Estimated by a model fitted to DFT

At the estimated r2SCAN+rVV10 level, P-6m2 ZrTe(10-11) on Fm-3m Co(111) shows a work of separation of 3.1 J/m². According to estimated r2SCAN+rVV10, an orthorhombic NiGe(101)/cubic Na2S(111) stack (remark: this method failed a lab check: work of separation) has a work of separation of 0.5 J/m². According to estimated r2SCAN+rVV10, Cr(110) bonded to IrSi(011) (MnP structure) (remark: this method has passed no lab check, and failed one on pairs that react) has a work of separation of 3.6 J/m². At the estimated r2SCAN+rVV10 level, F-43m CuI(110) on C2/m Ga2O3(100) shows a work of separation of 0.2 J/m². According to estimated r2SCAN+rVV10, a hexagonal NiSb(10-11)/rhombohedral RbHoSe2(0001) stack (remark: this method failed a lab check: work of separation) has a work of separation of 0.4 J/m². According to estimated r2SCAN+rVV10, Fm-3m Ag(110) on Fd-3m Fe3O4(110) has a work of separation of 1.3 J/m². According to estimated r2SCAN+rVV10, a hexagonal Zr5Si3(10-10)/orthorhombic CoAsS(100) stack (remark: this method failed a lab check: work of separation) has a work of separation of 3 J/m². According to estimated r2SCAN+rVV10, an orthorhombic Ti3B4(001)/cubic LuMg(111) stack has a work of separation of 2.3 J/m². According to estimated r2SCAN+rVV10, a tetragonal Hf3Si2(110)/tetragonal TiAl3(001) stack has a work of separation of 3.7 J/m². According to estimated r2SCAN+rVV10, P6/mmm SrPd5(0001) on R-3c GaF3(01-12) (remark: this method failed a lab check: work of separation) has a work of separation of 0.9 J/m². According to estimated r2SCAN+rVV10, a cubic Fe(110)/tetragonal MgTa2O6(100) stack (remark: this method failed a lab check: work of separation) has a work of separation of 1.7 J/m². At the estimated r2SCAN+rVV10 level, P63/mmc PdTe(10-10) on P-3m1 PtSe2(0001) shows a work of separation of 0.4 J/m².